Compound	Method	Remark	Interfacial work of separation [J/m^2]
Ia-3 Mg3P2(100) on Fm-3m YSe(100)	ML-r2SCAN+rVV10	this method failed a lab check	1.04
anti-Ruddlesden-Popper Ca4P2O (001) grown on hexagonal CdS (11-20)	ML-r2SCAN+rVV10	this method failed a lab check	0.85